Estimates, from a fitted model

Columns: ML-estimated total thermal conductivity [W/mK]; ML-estimated hardness [GPa]; ML-estimated melting point [kelvins]; ML-estimated energy of formation [eV atom⁻¹]; ML-estimated volume per atom [Å³ per atom]
Rb₂Se₇Sm₂Zn₃ = 1.04 1.72 1390 -1.48 28
CeFe4N12 (Im-3) = 13.4 9.0 1216 -0.05 10.7
Ba0.4Ca0.6O = 3.73 5.2 2409 -3.12 16.7
ZnO0.99S0.01 = 30.1 4.36 2150 -1.82 12.1
MgSb₂Sn = 4.02 2.36 786 -0.21 34
Co₂SnTa = 18.1 8.2 1740 -0.24 14.4
YbMg1.97Zn0.03Bi2 = 2.60 2.11 1170 -0.61 30
Nb₀.₉₉Ta₀.₀₁C₀.₈₇ = 34.4 15.1 3301 -0.71 11.7
ReF4 = 2.73 3.46 668 -2.12 13.3
F₆H₂O₅Tc₂Zn₂ = 2.17 3.70 872 -1.92 11.8
Y2Se3 (Ia-3) = 3.36 2.72 1912 -2.17 28
B₃Ba₄O₁₀Sm = 1.45 4.98 1770 -3.20 15.4
BaBiPbS3F = 0.71 1.12 1167 -1.45 25
Y3Mg2Sb3O14 = 2.67 11.1 2005 -2.80 11.9
BaS₄Y₂ = 1.89 3.13 1970 -2.46 25
K₃P₇Sn = 1.47 2.53 900 -0.41 27